Estimates, from a fitted model

Columns: ML-estimated tensile modulus [GPa]; ML-estimated thermal conductivity [W/(m K)]
Te₇Fe₆: 50 3.84
HoFe6Ge6: 210 4.52
Nb₀.₅Co₂.₅: 230 24.4
YGe₆: 110 16.8
CLu₃Pt: 130 4.94
Al6O: 120 13.1
LiEu(FeAs)4: 90 2.32
hexagonal CdPd₅ (P6/mmm): 140 59